Estimated by a model fitted to DFT

Compound; Space group; System; Method; Result
alpha-Al2O3; R-3c; B occupying one Al site adjacent to the Br-on-O substitution; ML-HSE06; binding energy with the Fermi level at the valence band's top 0.61 eV
fluorite CeO2; -; Mn at an interstitial site and Fe at a site normally held by Ce on neighbouring sites; surrogate HSE06; charge-conserving binding energy for Fe_Ce(-1) + Mn_i(+3) → Fe_Ce–Mn_i(+2) 1.84 eV
hafnon, HfSiO4; -; complex of a germanium atom occupying a hafnium site and germanium replacing a silicon atom; surrogate HSE06; binding energy (positive if they attract) (between neutral defects) 0.23 eV
CuAu-I ordered InGaAs2; -; lanthanum in place of one indium atom paired with phosphorus replacing a gallium atom, an ordered alloy; ML-predicted HSE06; complex binding energy, La_In(0) + P_Ga(+2) → La_In–P_Ga(+2) 0.15 eV
diamond cubic Si; Fd-3m; interstitial N next to interstitial Ni; ML-predicted HSE06; binding energy (Fermi level at the valence band's top) 0.76 eV
hexagonal BN; -; nearest-neighbor pair of a H interstitial and Hf at a B site; estimated HSE06; binding energy when E_F lies at the valence band's top 0.02 eV
bixbyite In2O3; -; Lu_In-S_O pair; ML-predicted HSE06; energy lowering upon pairing, Lu_In(0) + S_O(+6) → Lu_In–S_O(+6) 0.07 eV
wurtzite GaN; -; P on N's site next to interstitial Ni; ML-HSE06; binding energy (positive if they attract) (between neutral defects) 0.26 eV
monoclinic Ga2O3; -; one Fe atom in place of a host Ga atom directly beside a single Ni interstitial; estimated HSE06; neutral complex dissociation energy 0.43 eV
polar orthorhombic HfO2; -; complex of a La_Hf substitution and a F atom at an interstitial site; ML-predicted HSE06; association energy for La_Hf(-1) + F_i(-1) → La_Hf–F_i(-2) 0.47 eV
wurtzite ZnO; -; Hf at a site normally held by Zn adjacent to a single Be atom replacing Zn; ML-predicted HSE06; E_B (neutral) 0.16 eV
4H-SiC; -; Cl_C substitution paired with an iron interstitial; ML-estimated HSE06; energy lowering upon pairing, Cl_C(0) + Fe_i(0) → Cl_C–Fe_i(0) 1.04 eV
fluorite CaF2; -; complex of substitutional Hf on the Ca site and Na occupying one Ca site at nearest-neighbour separation; ML-HSE06; binding energy of the pair in charge state +2 0.32 eV
C; Fd-3m; interstitial Na paired with an O interstitial; ML-estimated HSE06; charge-conserving binding energy for Na_i(+1) + O_i(-2) → Na_i–O_i(-1) 3.55 eV
monoclinic ZrO2; P21/c; extra, interstitial copper atom beside strontium at a zirconium site; ML-predicted HSE06; binding energy (positive if they attract) (Sr_Zr(-1) + Cu_i(+2) → Sr_Zr–Cu_i(+1)) 0.97 eV
cubic Y2O3; Ia-3; Cl_O-N_O pair; ML-estimated HSE06; pair binding energy at total charge +1 0.2 eV